Estimates, from a fitted model

Columns: ML-estimated shear modulus μ [gigapascals]; ML-estimated formation enthalpy [eV/atom]
K5Pd2F9: 15.7 -2.50
Cr<sub>2</sub>TaTbS<sub>7</sub>: 45.1 -1.31
TaVCr2O8: 84 -2.59
IN: 6.3 0.57
Gd<sub>3</sub>Ir<sub>4</sub>Ge<sub>13</sub> [Pm-3n]: 58 -0.57
Ca<sub>0.98</sub>Mg<sub>0.02</sub>TiS<sub>3</sub>: 35.0 -1.80
PtZn<sub>2</sub>Sm<sub>2</sub>O<sub>7</sub>: 62 -2.40
Nb<sub>2</sub>Se<sub>5</sub>: 25.0 -0.81
KBaF3: 19.4 -3.67
Mg2.94Hg0.06Bi0.995Sb0.995Te0.01: 14.9 -0.42
Ti<sub>3</sub>Si<sub>0.53</sub>Ge<sub>0.47</sub>C<sub>2</sub> [P6<sub>3</sub>/mmc]: 134 -0.90
C<sub>0.95</sub>Au<sub>0.05</sub>: 85 0.21